Rough figures, taken from calculations and perturbed at random.

The short answer is that the approximate HSE06 metastable transition level above valence band (-2/-3) for the complex formed by substitutional Ga on the Hf site and substitutional Sr on the Hf site in ZrHfO4 (No. 7, ordered arrangement of the alloy atoms) is about 1.91 eV.
In the approximate r²SCAN description of Ag migration by the interstitial mechanism in GeO2 (P42/mnm, rutile, charge +1), the upper bound on the migration barrier (in all three dimensions) is 1.69 eV.
At the approximate r²SCAN level, the binding energy (positive if they attract) (P_Si(+1) + v_Zr(0) → P_Si–v_Zr(+1)) for the complex formed by substitutional P on the Si site and a vacancy on the Zr sublattice in ZrSiO4 (No. 141) (remark: the host may rearrange around P_Si–v_Zr(+1); P_Si–v_Zr can rearrange into a lower defect; the host may rearrange around v_Zr(0)) is about 0.4 eV.
Q: What is the approximate HSE06 binding energy (positive if they attract) (between neutral defects) for the complex formed by substitutional W on the Hf site and a vacancy on the Hf sublattice in ZrHfO4 (No. 7, ordered arrangement of the alloy atoms) (remark: W_Hf–v_Hf can rearrange into a lower defect; v_Hf(0) can rearrange into a lower defect; the host may rearrange around v_Hf(0); v_Hf can rearrange into a lower defect; a level of W_Hf–v_Hf may be missing)? A: about 4.6 eV.
Based on approximate r²SCAN, the segregation energy (from the interior of Ge) for substitutional Tl on Ge or Si sites at the Si0.5Ge0.5/Ge(001) interface (1.55×10¹⁴ cm⁻²) (remark: the alloy is an ordered stand-in) is estimated at about 0.01 eV.
Next is the MoSeTe/MoSi2N4 vdW heterojunction (remark: this method failed a lab check: barrier for holes), where approximate r2SCAN+rVV10 with HSE06 band edges puts the hole barrier from the lower sheet into the upper at -1.3 eV.
The conduction band offset (GaAs less Ge) for the GaAs-on-Ge(110) heterojunction, according to approximate r²SCAN, is 0.1 eV.
The entry for W alloyed with Cd (T = 550 K) records the approximate r²SCAN segregation energy at the deepest site as about -1.89 eV.
This section concerns the bismuth oxybromide/molybdenum ditelluride vdW heterojunction (remark: this method failed a lab check: barrier for holes), whose hole barrier from the lower sheet into the upper in approximate r2SCAN+rVV10 with HSE06 band edges is 2.93 eV.
The entry for the hydrogen interstitial at the interface between In0.25Ga0.75As and the GaAs(001) substrate (1.56×10¹⁴ cm⁻²) records the approximate HSE06 segregation energy (from the interior of In0.25Ga0.75As) as 0.0 eV.
If approximate HSE06 is used for the complex formed by substitutional Lu on the Hf site and substitutional Sc on the Hf site in monoclinic HfO2, the resulting binding energy (positive if they attract) (between neutral defects) is 0.32 eV.
The approximate r²SCAN segregation energy at the deepest site for Br in Ir at 400 K is about -2.40 eV.
The entry for Pnma LaRhO3(001) on F-43m AlAs(110) records the approximate r2SCAN+rVV10 with HSE06 band edges conduction offset (film less substrate) as -0.64 eV.
